Estimates for ideal, clean interfaces

hexagonal LiPd(0001) grown on cubic V$_{3}$Sb(111) was studied in estimated r²SCAN+rVV10, where its work per unit area to separate the interface into two free surfaces equals 3.52 J m⁻².